Calculated results with some random noise added

{"formula": "zinc-blende GaAs", "sg": "F-43m", "case": "Se on As's site next to Sn on Ga's site", "xc": "approximate HSE06", "binding energy for neutral defects (> 0 is attractive) [eV]": 0.51}